At the ML-r2SCAN+rVV10 level, a-(Ta2O5)0.299(BaO)0.481(HfO2)0.221 (remark: a learned potential made the glass) shows a density of 7.05 g/cm³.